These calculated values have been blurred a little, so none is exact

4H-silicon carbide, S_C–B_Si pair by approximate DFT-HSE06 -> binding energy (positive if they attract) (B_Si(-1) + S_C(+2) → B_Si–S_C(+1)) 2.33 eV
monoclinic HfO2 [P21/c], Sn on Hf's site next to a vacancy of O by approximate DFT-HSE06 -> binding energy (positive if they attract) (Sn_Hf(0) + v_O(+2) → Sn_Hf–v_O(+2)) 0.56 eV
wurtzite GaN [P63mc], C on N's site next to a vacancy of Ga by approximate DFT-HSE06 (remark: C_N–v_Ga(+2) can rearrange into a lower defect; C_N–v_Ga(0) can rearrange into a lower defect; C_N–v_Ga can rearrange into a lower defect) -> transition level above valence band (+2/0) 2.07 eV
w-aluminum nitride, S_N–Hf_Al pair by approximate DFT-HSE06 -> binding energy (positive if they attract) (Fermi level at the valence band's top) -0.49 eV